Estimated by a model fitted to DFT

rhombohedral SmSI(0001)/cubic K2PdCl6(111) interface / estimated r²SCAN+rVV10 / work of interfacial separation: 0.18 J/m²